# ML estimates

[ML-r²SCAN+rVV10] VN(001) (rock salt structure) covered by Mg(0001) (remark: this method failed a lab check): work of separation = 1.27 J/m²
[ML-r²SCAN+rVV10] YPO₄(100) (zircon structure) covered by Ag(111) (remark: this method failed a lab check): work of separation = 0.62 J/m²
[ML-r²SCAN+rVV10] LaGaO₃(100) (orthorhombic perovskite structure) covered by Rh(001) (remark: this method failed a lab check): work of separation = 1.88 J/m²
[ML-r²SCAN+rVV10] In₂O₃(011̄2) (corundum structure) covered by La(111) (remark: this method failed a lab check): work of separation = 3.31 J/m²
[ML-r²SCAN+rVV10] ZnO(112̄0) (wurtzite structure) covered by Li(110) (remark: this method failed a lab check): work of separation = 1.89 J/m²
[ML-r²SCAN+rVV10] LaPO₄(010) (monazite structure) covered by Zn(0001) (remark: this method failed a lab check): work of separation = 0.43 J/m²
[ML-r²SCAN+rVV10] Mg(0001) on KBr(001) (rock salt structure) (remark: this method failed a lab check): work of separation = 0.20 J/m²
[ML-r²SCAN+rVV10] Rh(111) on TeO2(101) (paratellurite structure) (remark: this method failed a lab check): work of separation = 1.20 J/m²
[ML-r²SCAN+rVV10] Ti-terminated Ti₂AlC(0001) (211 MAX structure) covered by Ni(111) (remark: this method failed a lab check): work of separation = 5.44 J/m²
[ML-r²SCAN+rVV10] K-terminated KMgF₃(001) (cubic perovskite structure) covered by Ag(001) (remark: this method failed a lab check): work of separation = 0.30 J/m²
[ML-r²SCAN+rVV10] CuPd(110) on HfN(001) (rock salt structure) (remark: this method failed a lab check): work of separation = 3.37 J/m²
[ML-r²SCAN+rVV10] Sn(100) on KCl(001) (rock salt structure) (remark: this method failed a lab check): work of separation = 0.24 J/m²